amorphous germanium-silicon-arsenic-antimony-sulfur (18 at.% Ge, 11 at.% Si, 13 at.% As, 15 at.% Sb and 43 at.% S) by ML-r2SCAN+D3 (remark: a learned potential made the glass) -> estimated electronic gap not counting tail states 1.64 eV
monolayer WSi2N4/1T-TaSe2 by ML-r2SCAN+rVV10 with HSE06 band edges (remark: this method failed a lab check) -> n-type Schottky barrier 2.01 eV
cubic LuN (100) on top of hexagonal ZnS (10-10) [4H polytype] by ML-r2SCAN+rVV10 (remark: this method failed a lab check) -> W_sep 0.89 J m-2
Ni2Si contact on AlN (10-10) by ML-r2SCAN with HSE06 band edges (remark: this method failed a lab check) -> n-type Schottky barrier 2.71 eV
tetragonal TaP (001)/cubic Ca2Si (111) interface by ML-r2SCAN+rVV10 with HSE06 band edges (remark: this method failed a lab check) -> n-type Schottky barrier -0.03 eV
CaFeCrS4 (space group Imma), (110) surface, from the bulk band edges by ML-r2SCAN+U -> VBM depth below vacuum 5.21 eV
B2S2O9 in bilayer form by ML-r2SCAN+rVV10 (remark: this method failed a lab check) -> work of separation W_sep 0.239 J m-2
Fr2LiUPbO3F5 (space group P-1) by ML-r2SCAN+rVV10 -> E_form -3.04 eV/atom
KO4N5 (space group P21), O vacancy by ML-HSE06 (remark: further charges may be stable) -> E(-/0) - E_VBM 3.35 eV
Sr4PdO6 (strontium palladium oxide) (space group Amm2), absolute temperature 300 K by ML-r²SCAN -> phonon thermal conductivity of the isotopically pure crystal 3.4 W m⁻¹ K⁻¹
Na6Sc3Te18MoPb9Se (space group C2) by ML-r2SCAN+rVV10 -> bulk elastic modulus 36.4 GPa
Cu (111)/Ca-terminated orthorhombic perovskite-type CaSnO3 (010) interface by ML-r2SCAN+rVV10 (remark: this method failed a lab check) -> W_sep 0.94 J m-2
Ca4Co4Ga (space group C2/m) by ML-r2SCAN+rVV10 -> shear modulus G 25.0 GPa
In0.125Ga0.875As0.625Sb0.375/In0.125Al0.875As0.5Sb0.5 on GaAs(110) by ML-HSE06 + spin-orbit coupling (remark: this method failed a lab check) -> valence band lineup (first layer measured from the second layer) 0.30 eV
Ca3PdGe4 (space group P4/mmm) by ML-r²SCAN -> E_form -0.64 eV/atom
Ca3ZnZr2Ti2O12 (space group P42/n) by ML-r²SCAN -> bulk elastic modulus 181 GPa
Ni3Pd8 intermetallic (space group P4/mmm) by ML-r²SCAN -> shear modulus G 65 GPa
B16Sb8P7N (space group I-4), (100) surface plane by ML-r²SCAN -> surface energy γ 1.37 J m-2
crystalline Ru on amorphous HfSiO4 with 2 O/nm² between them by ML-r²SCAN (remark: a learned potential made the glass) -> ideal work of separation with unrelaxed surfaces 0.93 J m-2
acetamide (C2H5NO) (space group R3c), point defect O(i) by ML-HSE06 (remark: further charges may be stable) -> E(0/+) - E_VBM 0.77 eV
LaRu2As2C (space group P4/mmm) by ML-r²SCAN -> shear modulus G 73 GPa
ErNbO4 gate dielectric on 4H-SiC by ML-r2SCAN with hybrid band edges (remark: a learned potential made the glass; this method failed a lab check; 4f levels left out) -> conduction band lineup (insulator measured from the semiconductor) -0.24 eV
Sc2CuS (space group Cmcm), (010) surface by ML-r²SCAN -> surface energy γ 0.61 J m-2
LiY2FeO6 (lithium yttrium iron oxide) (space group R-3) by ML-r2SCAN+U and HSE06 -> total (electronic + ionic) dielectric constant 24.1